These calculated values have been blurred a little, so none is exact.

For diffusion of Se-site N via Se vacancies in ZnSe (F-43m, No. 216, zinc-blende, q = +1), we find the approximate DFT-r2SCAN migration barrier (in all three dimensions) to be 2.6 eV.
Approximate PBE0 | Ag on Zn's site next to Al on Zn's site in wurtzite ZnO (P63mc) | binding energy (positive if they attract) (Ag_Zn(0) + Al_Zn(+1) → Ag_Zn–Al_Zn(+1)) | about 0.00 eV
The value we adopt for the approximate DFT-r2SCAN energy relative to the main interface site (in place of Ge, in the interior of Ge) of the Ge/Si(110) heterostructure with an interfacial Ge or Si atom replaced by Be (1.59×10¹⁴ atoms/cm²) is about -0.20 eV.
The partition energy (inside Si0.5Ge0.5 less inside Si) that approximate DFT-r2SCAN assigns to the Si0.5Ge0.5/Si(110) heterojunction with Na incorporated interstitially at the interface (1.19×10¹⁴ atoms/cm²) (remark: the alloy is an ordered stand-in) is about -0.1 eV.
In the approximate DFT-HSE06 description of W_In-H_i in bixbyite In2O3 (Ia-3, No. 206), the binding energy (positive if they attract) (W_In(+3) + H_i(+1) → W_In–H_i(+4)) is -0.61 eV.
Modelling Ca_Hf-W_Hf in baddeleyite-type HfO2 with approximate DFT-r2SCAN, one finds that the transition level above valence band (0/-1) is 2.49 eV.
If you need the migration barrier (along [0 1 0]) for Ar migration by the interstitial mechanism in Al2O3 (C2/m, θ-phase, charge 0), approximate DFT-HSE06 gives 0.1 eV.
We report the approximate HSE06+SOC hole barrier from the first layer into the second for the AlAs1−xSbx (x = 0.4375)/InxAl1−xAs (x = 0.4375) heterojunction (substrate: InP(001)) as 0.17 eV.
With the approximate DFT-HSE06 functional, the transition level above valence band (0/-2) for Ge_Al-V_N in 2H-AlN works out to about 5.1 eV.
Note that the approximate r2SCAN+rVV10 with HSE06 band edges electron barrier for a Fm-3m YSb (100) contact on Fm-3m TmN (100) (remark: this method failed a lab check: a barrier's change between two metals on one substrate; 4f levels left out) is 0.62 eV.
Applied to Pnma BiCuS2(100) on Fm-3m SrF2(111), approximate r2SCAN+rVV10 with HSE06 band edges gives the conduction offset (film less substrate) as -2.70 eV.
Entry for the AlAs/AlAs1−xSbx (x = 0.375) heterojunction (substrate: AlAs0.625Sb0.375(001)): approximate HSE06+SOC electron barrier from the first layer into the second = about 0.3 eV.
This section concerns C on O's site next to Cl on O's site in beta-Ga2O3 (C2/m), whose metastable transition level below conduction band (+1/0) in approximate DFT-HSE06 is 0.61 eV.
Density functional theory with approximate DFT-HSE06 puts the binding energy (positive if they attract) (between neutral defects) for As_Ge-B_Ge in α-Ge at about 0.97 eV.
Going by approximate DFT-HSE06, the binding energy (positive if they attract) (between neutral defects) for Mg on B's site next to Si on B's site in h-BN (P63/mmc) should be 3.38 eV.
The entry for the S-decorated Σ9(114) GB of W (interstitial position 1) records the approximate r2SCAN (VASP, on a learned potential's structure, coarse mesh) segregation energy per defect as about -2.89 eV.
Approximate PBE0 puts the binding energy (positive if they attract) (Mg_Al(0) + H_i(+1) → Mg_Al–H_i(+1)) for Mg_Al-H_i in θ-Al2O3 at about 0.44 eV.
Approximate DFT-HSE06 | Ge_Si-V_N in beta-Si3N4 (P63/m, No. 176) | binding energy (positive if they attract) (between neutral defects) | about 1.0 eV
